Properties predicted by machine learning for known or invented materials

When Al4Sb6Te4Se6S5 (P21/c) is calculated with ML-r2SCAN and r2SCAN+rVV10, the index of refraction (n) is 3.10.

We ran ML-GW (G0W0 from r2SCAN) on Nb2Ni2AlSb (I-42d) and found that its predicted Eg (direct) is 0.67 eV.

We ran ML-r2SCAN meta-GGA on Sc12Ti18Ge3Sb2 (P6_3/m) and found that its R(633 nm) is 53.7 %.

When the cubic SrF2(110)/CaY2O4(001) [Pnma] heterojunction, coincidence cell 2 is calculated with ML-r2SCAN+rVV10 with HSE06 band edges, the CBM of SrF2 relative to CaY2O4 is 0.40 eV.

When BaBiSe2F (P4/nmm) is calculated with ML-r2SCAN shifted to the HSE06 gap + spin-orbit coupling, the refractive index for 589 nm light polarised parallel to the c-axis is 3.00.

When Sr3Sc2O5Br2 (I4/mmm) is calculated with ML-r2SCAN meta-GGA, the r²SCAN energy gap without spin-orbit interaction is 4.68 eV.

When SrNi4SnP2 (I4/m) is calculated with ML-r2SCAN meta-GGA, the R(633 nm) is 54.5 %.

When Zn3Se (Cmcm) is calculated with ML-r2SCAN meta-GGA, the C66 is 24.5 GPa.

We ran ML-r2SCAN meta-GGA on Zr2TcNi4As4 (Pm) and found that its density of states at the Fermi energy is 0.487 per eV per atom.

We ran ML-r2SCAN+rVV10 with HSE06 band edges on Ge vacancy in Ag2GeTe3 (Cc) (in the growth that favours it most) (remark: further charges may be stable) and found that its formation energy E_f of the defect with charge 0 for a Fermi level at the top of the valence band is 1.10 eV.

When V2CoNi4 (C2/m) is calculated with ML-r2SCAN meta-GGA, the localized surface plasmon resonance quality factor −ε1/ε2 at 633 nm is 0.04.

When Y2AlCo2Ag2Te9 (C2/m) is calculated with ML-r2SCAN+rVV10, the cell volume per atom is 27.3 Å^3/atom.

We ran ML-r2SCAN+U shifted to the HSE06 gap on Sr3BiFe2O8 (Amm2) and found that its double refraction for 589 nm light is 0.45.

We ran ML-r2SCAN shifted to the HSE06 gap on Zn3Be2O5 (Pmmm) and found that its refractive index at 589 nm is 1.87.

We ran ML-r2SCAN meta-GGA on Y6CoAsIr (P21/c) and found that its SOC-corrected cohesive energy is 4.87 eV atom⁻¹.

We ran ML-r2SCAN shifted to the HSE06 gap on NaY(CO3)2 (Pmc21) and found that its refractive index at 589 nm is 1.66.